Machine-learning estimates, not calculations

According to ML-predicted r2SCAN+rVV10, LaMg2 (110) (Fd-3m)/Li (110) (Im-3m) has a work of separation W_sep of 1.33 J/m2.

According to ML-predicted r2SCAN+rVV10, CuGaSe2 (101) (I-42d)/CsICl2 (01-12) (R-3m) has a work of separation W_sep of 0.38 J/m2.

According to ML-predicted r2SCAN+rVV10, P63/mmc Ti2GaN(0001) on Fm-3m K2Te(111) (remark: this method failed a lab check: work of separation) has a work of separation W_sep of 1.02 J/m2.

At the ML-predicted r2SCAN+rVV10 level, NbIr3 (111) (Pm-3m)/PbI2 (0001) (P63mc) (remark: this method failed a lab check: work of separation) shows a work of separation W_sep of 0.62 J/m2.

At the ML-predicted r2SCAN+rVV10 level, PbSe (100) (Fm-3m)/B4C (010) (Cm) shows a work of separation W_sep of 2.09 J/m2.

According to ML-predicted r2SCAN+rVV10, Fm-3m Cu(111) on I-42d CdGeAs2(110) (remark: this method failed a lab check: work of separation) has a work of separation W_sep of 1.76 J/m2.

At the ML-predicted r2SCAN+rVV10 level, Sc5Si3 (0001) (P63/mcm)/CoGa (111) (Pm-3m) shows a work of separation W_sep of 3.82 J/m2.

According to ML-predicted r2SCAN+rVV10, ScB2 (11-20) (P6/mmm)/TiGa3 (112) (I4/mmm) has a work of separation W_sep of 3.32 J/m2.

At the ML-predicted r2SCAN+rVV10 level, Cr5B3 (001) (I4/mcm)/Sr2ZnN2 (001) (I4/mmm) (remark: this method failed a lab check: work of separation) shows a work of separation W_sep of 3.27 J/m2.

At the ML-predicted r2SCAN+rVV10 level, Ta2C (01-11) (P-3m1)/Mg3Nb6O11 (0001) (P-3m1) (remark: this method failed a lab check: work of separation) shows a work of separation W_sep of 1.27 J/m2.

According to ML-predicted r2SCAN+rVV10, MgCu2 (110) (Fd-3m)/Ag (111) (Fm-3m) has a work of separation W_sep of 2.28 J/m2.

According to ML-predicted r2SCAN+rVV10, Ce(111) on WO2(100) (tugarinovite structure) (remark: this method has passed no lab check, and failed one on pairs that react) has a work of separation W_sep of 2.62 J/m2.

According to ML-predicted r2SCAN+rVV10, Co (0001) (P63/mmc)/ZrSe3 (001) (P21/m) (remark: this method failed a lab check: work of separation) has a work of separation W_sep of 1.41 J/m2.

At the ML-predicted r2SCAN+rVV10 level, C2/c Cu6Sn5(110) on I-42d MgGeP2(110) (remark: this method failed a lab check: work of separation) shows a work of separation W_sep of 1.41 J/m2.

At the ML-predicted r2SCAN+rVV10 level, R-3m Ti8C5(0001) on Fm-3m LaMg3(111) shows a work of separation W_sep of 2.72 J/m2.

At the ML-predicted r2SCAN+rVV10 level, Y2C (10-14) (R-3m)/La2O2Te (102) (I4/mmm) (remark: this method failed a lab check: work of separation) shows a work of separation W_sep of 1.06 J/m2.

According to ML-predicted r2SCAN+rVV10, R-3 Pd20Te7(11-20) on P-3m1 MgI2(01-11) (remark: this method failed a lab check: work of separation) has a work of separation W_sep of 0.61 J/m2.

According to ML-predicted r2SCAN+rVV10, Mo2B (001) (I4/mcm)/BaO2 (001) (I4/mmm) (remark: this method failed a lab check: work of separation) has a work of separation W_sep of 5.01 J/m2.

At the ML-predicted r2SCAN+rVV10 level, P21/m Ir4Si5(001) on P-3m1 ZrTe2(0001) shows a work of separation W_sep of 0.88 J/m2.

At the ML-predicted r2SCAN+rVV10 level, ZrPtGe (100) (Pnma)/LaPt2 (111) (Fd-3m) shows a work of separation W_sep of 3.05 J/m2.

At the ML-predicted r2SCAN+rVV10 level, Pm-3m HfIr3(111) on Im-3m Fe(100) shows a work of separation W_sep of 4.42 J/m2.

At the ML-predicted r2SCAN+rVV10 level, NbRu (101) (P4/mmm)/KNdS2 (10-11) (R-3m) (remark: this method failed a lab check: work of separation) shows a work of separation W_sep of 1.3 J/m2.

At the ML-predicted r2SCAN+rVV10 level, F-43m AlP(100) on I4/mmm Sr4As2O(001) shows a work of separation W_sep of 1.44 J/m2.

According to ML-predicted r2SCAN+rVV10, SrTiO3 (100) (Pm-3m)/CaWO4 (001) (I41/a) has a work of separation W_sep of 0.65 J/m2.

At the ML-predicted r2SCAN+rVV10 level, VTc (111) (Pm-3m)/La2BiO2 (101) (I4/mmm) shows a work of separation W_sep of 2.56 J/m2.

According to ML-predicted r2SCAN+rVV10, CuSe2 (010) (Pnnm)/Ta5Ge3 (110) (I4/mcm) has a work of separation W_sep of 3.03 J/m2.

According to ML-predicted r2SCAN+rVV10, ZrO2 (110) (Fm-3m)/Th2N2Te (103) (I4/mmm) has a work of separation W_sep of 1.47 J/m2.

According to ML-predicted r2SCAN+rVV10, TiO2 (100) (P42/mnm)/Ca2SnO4 (010) (Pbam) has a work of separation W_sep of 0.79 J/m2.

According to ML-predicted r2SCAN+rVV10, I4/mmm La2BiO2(101) on Pnma CaSnO3(010) (remark: this method failed a lab check: work of separation) has a work of separation W_sep of 1.98 J/m2.

At the ML-predicted r2SCAN+rVV10 level, PbTe (100) (Fm-3m)/Rb2CaH4 (001) (I4/mmm) shows a work of separation W_sep of 0.34 J/m2.

At the ML-predicted r2SCAN+rVV10 level, Pt3Te4 (0001) (R-3m)/YPt2 (111) (Fd-3m) shows a work of separation W_sep of 1.94 J/m2.

According to ML-predicted r2SCAN+rVV10, Ru (0001) (P63/mmc)/SnS2 (0001) (P-3m1) (remark: this method failed a lab check: work of separation) has a work of separation W_sep of 2.32 J/m2.